Crystal; Symmetry; Functional; Remark; Result
V₃NbScHf₃O₁₆; Ima2; ML-DFT-r2SCAN; -; bandgap pressure coefficient α_P -10 meV/GPa
Hf4Ta3Zn7Cu9Ir5; Pm; ML-DFT-r2SCAN; probably metallic, and in good metals electrons carry most of the heat; minimum lattice thermal conductivity κ_min 0.828 W/m-K